Machine-learning estimates (not simulated directly)

[ML-r2SCAN+rVV10] hexagonal PbI2(0001) [4H polytype]/tetragonal MnO2(101) interface: interfacial dipole = -0.57 eV
[ML-r2SCAN+rVV10] orthorhombic SrHfO3(010)/orthorhombic Si2N2O(010) interface: interfacial dipole = -1.99 eV
[ML-r2SCAN+rVV10] oP10-CrB4(100)/tetragonal ZnSnAs2(110) interface: interfacial dipole = -0.76 eV
[ML-r2SCAN+rVV10] tetragonal Pb2ZrTiO6(110) [perovskite (100)]/orthorhombic Na2PtO2(011) interface: interfacial dipole = 2.15 eV
[ML-r2SCAN+rVV10] cubic LaNi2(111)/monoclinic Te2O5(001) interface: interfacial dipole = -2.48 eV
[ML-r2SCAN+rVV10] TiAl3-type NbGa3(001)/cubic Mg2Ge(111) interface: interfacial dipole = 1.46 eV
[ML-r2SCAN+rVV10] tetragonal Si3Ge(112) [diamond structure (110)]/hexagonal MoSe2(0001) interface: interfacial dipole = 0.14 eV
[ML-r2SCAN+rVV10] P213 RuSi(110) on Fd-3m CoCr2O4(110): interfacial dipole = 0.66 eV